Output of a DFT surrogate for materials that may not exist (not simulated directly).

Task: estimate the ML-r2SCAN+rVV10 result for the 1L-MoSe2/Pt(110) interface.
Answer: work of adhesion W_adh for rigid separation 1.51 J/m²